1. B7AsP6 (No. 160), C replacing As (CAs): ML-r2SCAN with HSE06 band edges (remark: further charges may be stable) charge-state transition level (+/0) referenced to the VBM 0.0 eV
2. P4ON6 (No. 58), C replacing O (CO): ML-r2SCAN with HSE06 band edges (remark: further charges may be stable) charge-state transition level (+/0) referenced to the VBM 0.6 eV